Estimated by a model fitted to DFT

| Compound | Symmetry | System | Functional | Remark | Result |
|---|---|---|---|---|---|
| bixbyite indium oxide | Ia-3 | Sc-Ge pair (ScIn–GeIn) | estimated HSE06 hybrid DFT | shallow levels aren't counted | (+/2+) level relative to the valence band maximum 0.24 eV |
| zirconium silicate | I41/amd | Fe-C pair (Fe(i)–C(Zr)) | surrogate HSE06 hybrid DFT | shallow levels aren't counted | (0/+) level relative to the valence band maximum 3.57 eV |
| InGaZnO4 | P2/m | Sc on In's site next to interstitial vanadium (V, which isn't a vacancy), an ordered alloy | ML-HSE06 hybrid DFT | shallow levels aren't counted | (0/+) level relative to the valence band maximum 2.91 eV |
| 3C-silicon carbide | - | Cl-Sc pair (Cl(i)–Sc(Si)) | surrogate HSE06 hybrid DFT | shallow levels aren't counted | (0/+) level relative to the valence band maximum 0.29 eV |
| wurtzite BeO | P63mc | Mo on Be's site next to interstitial K | ML-estimated HSE06 hybrid DFT | shallow levels aren't counted | (0/+) level relative to the valence band maximum 6.93 eV |
| silicon | - | Hf-Ag pair (HfSi–AgSi) | ML-estimated HSE06 hybrid DFT | shallow levels aren't counted | (−/0) level relative to the valence band maximum 0.69 eV |
| α-Al2O3 | R-3c | Sc on Al's site next to Zn on Al's site | ML-predicted HSE06 hybrid DFT | shallow levels aren't counted | (0/+) level relative to the valence band maximum 0.59 eV |
| monoclinic hafnium oxide | - | Li-C pair (Li(i)–C(i)) | ML-predicted HSE06 hybrid DFT | shallow levels aren't counted | (−/+) level relative to the valence band maximum 3.25 eV |
| sinoite (disilicon dinitride oxide) | - | vacancy-As pair (VO–AsN) | ML-predicted HSE06 hybrid DFT | shallow levels aren't counted | (−/0) level relative to the valence band maximum 5.35 eV |
| gallium phosphide | - | vacancy-Ni pair (VP–NiGa) | surrogate HSE06 hybrid DFT | shallow levels aren't counted | (2−/−) level relative to the valence band maximum 1.61 eV |
| zinc-blende ZnS | - | Na-Ag pair (NaZn–AgZn) | surrogate HSE06 hybrid DFT | shallow levels aren't counted | (2−/−) level relative to the valence band maximum 1.17 eV |
| hafnium silicate | I41/amd | F-Y pair (F(i)–Y(Hf)) | estimated HSE06 hybrid DFT | shallow levels aren't counted | (−/0) level relative to the valence band maximum 1.16 eV |